## HfO$_{2}$(010) (Pbca)/orthorhombic Ba$_{2}$ZnSb$_{2}$(010) junction
ML-r2SCAN+rVV10 with HSE06 band edges results
valence band step from Ba$_{2}$ZnSb$_{2}$ to HfO$_{2}$: -4.4 eV

## NaSbO$_{3}$/LaInO$_{3}$ grown on CaTi$_{0.75}$Ge$_{0.25}$O$_{3}$(001)
an ML model of a dielectric-dependent hybrid with spin–orbit coupling results
remark: this method failed a lab check
valence band step from LaInO$_{3}$ to NaSbO$_{3}$: -1.3 eV

## Li$_{4}$Mg$_{2}$GeSe$_{2}$ (100) (space group I$\bar{4}$m2)
ML-r2SCAN+rVV10 results
ionisation energy: 3.6 eV

## trigonal SiTe$_{2}$(10$\bar{1}$0)/tetragonal TaAs(001), fit 3
ML-r2SCAN+rVV10 results
remark: this method failed a lab check
separation work: 3.1 J m⁻²

## amorphous 64.2ZrO$_{2}$-17Al$_{2}$O$_{3}$-14.5HfO$_{2}$-4.2Y$_{2}$O$_{3}$ (mol%)
ML-r2SCAN+rVV10 results
remark: a learned potential made the glass
formation energy: -3.6 eV/atom

## β-Al$_{1.5}$In$_{0.25}$Ga$_{0.25}$O$_{3}$/β-Ga$_{0.75}$Al$_{1.25}$O$_{3}$ grown on β-Al$_{0.25}$In$_{1.75}$O$_{3}$(001)
an ML model of a dielectric-dependent hybrid with spin–orbit coupling results
remark: this method failed a lab check
valence band step from β-Al$_{1.25}$Ga$_{0.75}$O$_{3}$ to β-Al$_{1.5}$In$_{0.25}$Ga$_{0.25}$O$_{3}$: -0.1 eV

## amorphous 62HfO$_{2}$-38TiO$_{2}$ (mol%)
ML-r2SCAN+rVV10 results
remark: a learned potential made the glass
formation energy: -3.6 eV/atom

## Sr4Li2Y2As2O13 (space group C2/m), at 300 K
ML-r2SCAN meta-GGA results
κ$_{lat}$ without phonon-isotope scattering: 2.5 W/m-K

## LaMgCs (space group P-62m), (11-20) surface
ML-r2SCAN meta-GGA results
r²SCAN adsorption energy of CO: -2.0 eV

## ordered Mn$_{2}$Ga$_{0.5}$Al$_{2.5}$ (space group C2/m)
ML-r2SCAN meta-GGA results
bulk modulus B$_{0}$: 93 GPa

## Ca10SmYTe12 (space group Pmmm)
ML-r2SCAN+rVV10 results
shear modulus μ: 29 GPa

## CuInAsO$_{3}$I (space group P$\bar{1}$), Cu$_{\mathrm{i}}$ defect
ML-HSE06 hybrid DFT results
remark: further charges may be stable
(+/0) charge transition level above the VBM: 1.7 eV

## cubic KCl(100)/tetragonal Dy$_{2}$O$_{2}$Te(102) junction
ML-r2SCAN+rVV10 with HSE06 band edges results
remark: 4f levels left out
valence band step from Dy$_{2}$O$_{2}$Te to KCl: -4.4 eV

## cubic Ir(100)/SnZrO$_{3}$(100) (Pbam)
ML-r2SCAN+rVV10 results
remark: this method failed a lab check
separation work: 1.4 J m⁻²

## ordered Sc$_{0.25}$Ga$_{0.75}$N (space group Cm)
ML-r2SCAN meta-GGA results
total (electronic + ionic) dielectric constant: 11

## β-Ga$_{0.75}$Al$_{1.25}$O$_{3}$/β-Al$_{1.25}$In$_{0.25}$Ga$_{0.5}$O$_{3}$ grown on β-AlGaO$_{3}$(001)
an ML model of a dielectric-dependent hybrid with spin–orbit coupling results
remark: this method failed a lab check
valence band step from β-Al$_{1.25}$In$_{0.25}$Ga$_{0.5}$O$_{3}$ to β-Al$_{1.25}$Ga$_{0.75}$O$_{3}$: -0.1 eV